Estimated by a model fitted to DFT

* monoclinic zirconia (space group P2₁/c), pair made of a Sr atom occupying a Zr lattice site and a Te atom occupying an O lattice site (Sr_Zr–Te_O): ML-estimated HSE06 pairing energy (Sr_Zr× + Te_O•••• -> (Sr_Zr–Te_O)••••, positive means attraction) 2.81 eV